Values estimated by a neural network for real and hypothetical materials (not calculations):

formula	symmetry	functional	single-crystal elastic constant C12 [GPa]
Sr2La3Zn4Cu6	P4/nmm, No. 129	ML-r2SCAN meta-GGA	38